Machine-learning estimates, not calculations

1. HfZrO4 in Pc, extra, interstitial F atom beside Ta on the Hf site, an ordered alloy: ML-predicted HSE06 association energy for Ta_Hf(+1) + F_i(0) → Ta_Hf–F_i(+1) -0.01 eV
2. wurtzite GaN in P63mc, Te replacing a N atom beside Mg in place of one Ga atom: ML-HSE06 fixed-charge binding energy (q = +3) 1.8 eV
3. fluorite CaF2, vacancy on the F sublattice immediately neighbouring Be substituting for Ca: surrogate HSE06 neutral-state association energy 0.49 eV
4. cubic BN, first-neighbour pair formed by Ti on the B sublattice and the Be_B substitutional defect: surrogate HSE06 binding energy with pair and constituents neutral 4.7 eV
5. InGaZnO4 in P2/m, Re on Zn's site next to Sn on In's site, an ordered alloy: ML-predicted HSE06 binding energy for E_F pinned at mid-gap -0.84 eV
6. 4H-SiC, 1NN complex of the Pt-on-Si substitution with Cu at an interstitial site: estimated HSE06 binding energy of the 0 complex 1.22 eV
7. bulk 2H-WSe2, 1NN complex of Zn occupying one W site with the La-on-W substitution: ML-estimated HSE06 binding energy for La_W(0) + Zn_W(0) → La_W–Zn_W(0) 1.34 eV
8. MgO in Fm-3m, interstitial Fe paired with a N atom at an interstitial site: surrogate HSE06 binding energy of the complex formed via Fe_i(+2) + N_i(+1) → Fe_i–N_i(+3) 0.25 eV
9. monoclinic HfO2, 1NN complex of one As atom in place of a host O atom with an extra N atom between lattice sites: ML-HSE06 binding energy of the neutral pair 1.86 eV
10. α-Al2O3, single Ga atom replacing Al immediately neighbouring P occupying one O site: surrogate HSE06 binding energy for Ga_Al(0) + P_O(+1) → Ga_Al–P_O(+1) 0.35 eV
11. zincite (ZnO), Te occupying one O site in the first coordination shell of the Ca_Zn substitutional defect: ML-HSE06 binding energy (positive if they attract) (Ca_Zn(0) + Te_O(+2) → Ca_Zn–Te_O(+2)) 0.31 eV
12. w-AlN, vacancy of Al next to interstitial N: surrogate HSE06 stabilization energy of the pair in v_Al(-2) + N_i(0) → v_Al–N_i(-2) 2.93 eV
13. diamond-cubic Ge, Mg on Ge's site next to Pt on Ge's site: surrogate HSE06 binding energy (positive if they attract) (between neutral defects) 1.18 eV
14. rhombohedral LaAlO3, O vacancy beside Ge on the La site: ML-predicted HSE06 complex binding energy with E_F at the conduction band's bottom 0.6 eV
15. zinc-blende InP in F-43m, Be_In substitution beside boron substituting for indium: ML-estimated HSE06 binding energy (positive if they attract) (Fermi level at the conduction band's bottom) -0.16 eV
16. α-quartz SiO2, Li at an interstitial site paired with Fe at a site normally held by Si at nearest-neighbour distance: estimated HSE06 binding energy (positive if they attract) (Fermi level at the conduction band's bottom) 0.13 eV
17. anatase TiO2, Mn_Ti-Sr_Ti complex: ML-predicted HSE06 energy gain upon Mn_Ti(-1) + Sr_Ti(-2) → Mn_Ti–Sr_Ti(-3) -0.15 eV
18. silicon, Ag in place of one Si atom paired with In on the Si site: ML-predicted HSE06 energy gain upon Ag_Si(+1) + In_Si(0) → Ag_Si–In_Si(+1) 1.41 eV
19. β-Ga2O3, N on O's site next to Si on O's site: surrogate HSE06 binding energy (positive if they attract) (N_O(+1) + Si_O(+4) → N_O–Si_O(+5)) 0.78 eV
20. ZnTe in F-43m, nearest-neighbour pair of one H atom in an interstitial position and substitutional Sb on the Zn site: ML-predicted HSE06 E_B (neutral) 2.02 eV
21. quartz-type GeO2, Zn substituting for Ge next to a V_Ge vacancy: ML-HSE06 association energy for Zn_Ge(+1) + v_Ge(0) → Zn_Ge–v_Ge(+1) 2.56 eV
22. bixbyite In2O3, Ge on In's site next to S on O's site: estimated HSE06 stabilization energy of the pair in Ge_In(+1) + S_O(0) → Ge_In–S_O(+1) 0.36 eV
23. zinc-blende AlAs, complex of tantalum at an aluminum site and a missing arsenic atom: ML-HSE06 binding energy for all-neutral constituents 1.66 eV
24. zinc-blende GaP in F-43m, single La atom replacing Ga directly beside the P vacancy: ML-HSE06 energy gain upon La_Ga(0) + v_P(+3) → La_Ga–v_P(+3) 1.06 eV
25. β-Si3N4 in P63/m, silver substituting for silicon next to titanium on the silicon site: estimated HSE06 binding energy (positive if they attract) (Ag_Si(-3) + Ti_Si(-1) → Ag_Si–Ti_Si(-4)) -1.26 eV
26. zinc-blende GaSb in F-43m, N interstitial beside a H atom at an interstitial site: ML-estimated HSE06 charge-neutral pair binding energy 2.08 eV
27. zinc-blende GaAs, Zr on Ga's site next to interstitial Li: ML-predicted HSE06 binding energy (positive if they attract) (Fermi level at the conduction band's bottom) 0.01 eV
28. monoclinic ZrO2 in P21/c, Ba_Zr-N_i complex: estimated HSE06 pair binding energy at total charge +1 1.68 eV
29. hexagonal La2O3 in P-3m1, Hf on La's site next to P on La's site: estimated HSE06 binding energy of the pair in charge state -1 0.67 eV
30. diamond, nearest-neighbor pair of a Na_i interstitial and O replacing a C atom: ML-predicted HSE06 binding energy (positive if they attract) (O_C(-2) + Na_i(+1) → O_C–Na_i(-1)) 5.1 eV
31. cuprite Cu2O, interstitial Mn atom and Zn at a site normally held by Cu side by side: surrogate HSE06 binding energy (positive if they attract) (between neutral defects) 0.91 eV
32. sinoite (Si2N2O), N_O-V_Si complex: ML-HSE06 association energy for N_O(+1) + v_Si(+1) → N_O–v_Si(+2) 3.54 eV